Rough figures, taken from calculations and perturbed at random.

Property: binding energy (positive if they attract) (between neutral defects); system: a Cu–In defect pair (CuZn–InZn) in wurtzite zinc oxide (P63mc, no. 186); approximate HSE06 hybrid DFT value: about 0.54 eV.
As for Al on Sn's site next to N on O's site in rutile SnO2 (P42/mnm) (remark: the host may rearrange around Al_Sn–N_O(0)), the binding energy (positive if they attract) (between neutral defects) with approximate HSE06 hybrid DFT comes out at about 0.78 eV.
For a system consisting of F on O's site next to N on O's site in alpha-SnO (P4/nmm), the approximate HSE06 hybrid DFT binding energy (positive if they attract) (between neutral defects) is about 1.6 eV.
The approximate HSE06 hybrid DFT data give the binding energy (positive if they attract) (between neutral defects) for a Li–Li defect pair (Li_Ga–Li_i) in monoclinic gallium oxide as about 3.46 eV.
For an Y–vacancy defect pair (YZr–VO) in baddeleyite (zirconia), the binding energy (positive if they attract) (between neutral defects) expected from approximate HSE06 hybrid DFT is 4.15 eV.
For Al on Hf's site next to interstitial H in HfZrO4 (Pc, an ordered alloy), we find the approximate HSE06 hybrid DFT binding energy (positive if they attract) (between neutral defects) to be about 4.87 eV.
[approximate HSE06 hybrid DFT] The binding energy (positive if they attract) (between neutral defects) for N on Si's site next to interstitial N in diamond cubic Si (Fd-3m) is about 2.0 eV.
Method: approximate HSE06 hybrid DFT; property: binding energy (positive if they attract) (between neutral defects); structure: a Si–Si defect pair (SiGa–SiGa) in IGZO (P2/m, no. 10, ordered arrangement of the alloy atoms); value: 0.34 eV.
We consider Y on Zr's site next to Y on Zr's site in ZrSiO4 (I41/amd), for which the approximate HSE06 hybrid DFT binding energy (positive if they attract) (between neutral defects) is 0.64 eV.
As for a C–H defect pair (C_Si–H_i) in diamond cubic silicon, the binding energy (positive if they attract) (between neutral defects) with approximate HSE06 hybrid DFT comes out at about 1.2 eV.
